GaInO3 (R-3), chromium incorporated on the indium sublattice / ML-r2SCAN with HSE06 band edges (remark: further charges may be stable) / transition level above valence band (0/-1): 4.06 eV
Be15O16Sr (P3) / ML-hybrid DFT (HSE06) / electronic permittivity: 2.89
Cl3NW (P-1) / ML-r2SCAN+rVV10 / hole mass: 4.1 m_e
GdIn3S6(1 0 0) surface (P2_1/m) / ML-r2SCAN+rVV10 / ionization potential: 6.33 eV
NH4Er(NH3)F4 (C2) / ML-r2SCAN+rVV10 / mean electron mass: 0.56 electron masses
NiPdScSi3 (P-3) / ML-DFT (r2SCAN) / plasma frequency: 3.44 eV
a-Si42P16Te31S11 / ML-r2SCAN+rVV10 (remark: a learned potential made the glass) / Young's modulus: 31.0 GPa
GaN2Zr4 (Cmcm) / ML-DFT (r2SCAN) / resistivity at 300 K: 40.3 μΩ cm
AgNbO3/Ba0.5Ca0.5Sn0.75Ge0.25O3 (substrate: BaTiO3(001)) / an ML model of a dielectric-dependent hybrid + spin-orbit coupling (remark: this method failed a lab check) / electron barrier from the first layer into the second: 0.20 eV
Bi2O6Sn2 (R-3) / ML-DFT (r2SCAN) / shear modulus: 19.5 GPa
AlBa15PPo12Se7 (I222) / ML-r2SCAN+rVV10 (remark: without LO-TO splitting) / top optical phonon: 272 cm⁻¹
Os(0001)/single-layer Sb2Te3 contact / ML-r2SCAN+rVV10 with HSE06 band edges (remark: this method failed a lab check) / electron barrier: -0.22 eV
CdCo3(BO3)4 (C2) / ML-r2SCAN+U (remark: without LO-TO splitting) / top optical phonon: 1299 cm⁻¹
BLaN3Sb3Sr10 (P4/mmm) / ML-hybrid DFT (HSE06) / predicted band gap: 0.00 eV
Li2SGe (F-43m), (111) surface / ML-r2SCAN+rVV10 / work function: 2.95 eV
Ba10BiCdLaSe12Te2 (P-1), neutral missing selenium atom, Se-rich / ML-r2SCAN+rVV10 / defect formation energy: 3.38 eV
CaCd2P2(10-11) [P-3m1]/InSe(0001) [P6_3/mmc] interface / ML-r2SCAN+rVV10 (remark: this method failed a lab check) / work of separation: 0.34 J/m²
Cl8Rb2SeSn4 (I4/m) / ML-HSEsol / electronic permittivity: 3.91
Ag8Hg8S3Se9 (P2_1/c) / ML-r2SCAN and r2SCAN+rVV10 / static permittivity: 20.5
ZnF2(100) with a W(110) overlayer / ML-r2SCAN+rVV10 with HSE06 band edges / electron barrier: 1.64 eV
Ag2CdGeS3Se (Pc) / ML-DFT (r2SCAN) / shear modulus: 14.6 GPa
YAsSe (Pnma) / ML-DFT (r2SCAN) / shear modulus: 53 GPa
MgV2O6(001) [C2/m]/CdSe(110) [F-43m] heterointerface / ML-r2SCAN+rVV10 with HSE06 band edges / valence offset (film less substrate): -1.98 eV
Cu2GeO6Si (Pmmn), oxygen diffusion via vacancies, ion charge: -2, path: the easiest / ML-r2SCAN on a learned potential's paths / migration barrier: 0.95 eV